Q: What does ML-r2SCAN meta-GGA give for BaLa2N6Ta2 (#139)?
A: The minimum lattice thermal conductivity κ_min is 0.99 W/mK.

Q: What does ML-r2SCAN+rVV10 give for Sr3CeS7 (Imm2)?
A: The first-order pressure coefficient of the electronic gap is 12 meV/GPa.

Task: estimate the ML-r2SCAN and r2SCAN+rVV10 result for ordered Ba0.5Sr0.5Te0.5S0.5 (#160).
Answer: reflectance R (hν < E_g) 0.144

Q: What does ML-r2SCAN+U give for Ca6O17RbTi4 (#12)?
A: The magnetic moment per atom is 0.021 μB/atom.

Q: What does ML-r2SCAN meta-GGA give for Al8Bi6O27Cl (P1)?
A: The elastic tensor component C33 is 247 GPa.

Task: estimate the ML-r2SCAN meta-GGA result for Ba3O15Pb2Ti4 (#55).
Answer: highest polar LO phonon frequency 797 cm⁻¹

Task: estimate the ML-r2SCAN meta-GGA result for Cr5In6Tb4 (#36).
Answer: smallest principal plasma frequency 0.92 eV

Q: What does ML-r2SCAN meta-GGA give for Cd4Se3S (P-43m)?
A: The vibrational free energy F_vib at T = 1000 K is -481 meV/atom.